At the ML-r²SCAN+U level, cubic Mo25PrC40 (P23) shows an atomic volume of 11 Å^3/atom.

According to ML-r2SCAN, Fe2Co6Ir (C2/m) has an atomic volume of 12 Å^3/atom.

According to ML-r2SCAN, orthorhombic YCuZn2 (Cmcm) has an atomic volume of 17 Å^3/atom.

According to ML-r2SCAN, monoclinic Sc5SiS5 (C2/m) has an atomic volume of 20 Å^3/atom.

According to ML-r2SCAN, monoclinic CaMoO4 (P2/c) has an atomic volume of 13 Å^3/atom.

At the ML-r²SCAN+rVV10 level, Ho2TeS2 (Fddd) shows an atomic volume of 28 Å^3/atom.

At the ML-r²SCAN+rVV10 level, CsMg4 (I4/mmm) shows an atomic volume of 33 Å^3/atom.

At the ML-r²SCAN+D4 level, NbSe4 (P312) shows an atomic volume of 25 Å^3/atom.

At the ML-r²SCAN+rVV10 level, rhombohedral Ti2V3Co (R-3m) shows an atomic volume of 14 Å^3/atom.

At the ML-r2SCAN level, monoclinic Pd3PtGa2 (P2/m) shows an atomic volume of 15 Å^3/atom.

At the ML-PBE0 level, tetragonal Si9HfO20 (I-4) shows an atomic volume of 16 Å^3/atom.

At the ML-r2SCAN level, hexagonal YPt2Ga (P6_3/mmc) shows an atomic volume of 19 Å^3/atom.

At the ML-r2SCAN level, NiTiS2 (R-3m) shows an atomic volume of 15 Å^3/atom.

At the ML-r2SCAN level, CoAuGe3 (P63/mmc) shows an atomic volume of 17 Å^3/atom.

At the ML-r2SCAN level, tetragonal ScV2Cu3 (P4/mmm) shows an atomic volume of 14 Å^3/atom.

At the ML-r²SCAN+rVV10 level, orthorhombic MnAs3 (Pnma) shows an atomic volume of 19 Å^3/atom.